monoclinic SrGa4O7(100) contacted by tetragonal FePt(001); ML-r2SCAN+rVV10 with HSE06 band edges (remark: this method failed a lab check); electron injection barrier 0.98 eV
In0.1875Al0.8125As/Al0.875Ga0.125As0.4375Sb0.5625 on GaAs0.3125Sb0.6875(001); ML-HSE06+SOC (remark: this method failed a lab check); conduction band lineup (Al0.875Ga0.125As0.4375Sb0.5625 measured from In0.1875Al0.8125As) 0.26 eV